Values estimated by a neural network (not simulated directly):

We ran ML-r²SCAN+rVV10 on Ca2Si (011) covered by Pt2Si (100) (remark: this method failed a lab check) and found that its W_sep is 2.5 J m⁻².

We ran ML-r²SCAN on Ag/Cu site exchange in monoclinic Ag2CuO12V4 (P21) (charge: 0) and found that its close anti-site pair energy is 0.5 eV.

When the rhombohedral AsGa3S3 (11-20) surface (R3m) is calculated with ML-r²SCAN+rVV10, the surface energy γ is 0.7 J m⁻².

We ran ML-r²SCAN on NbIr on AlP(110) and found that its specific interfacial energy is 0.9 J m⁻².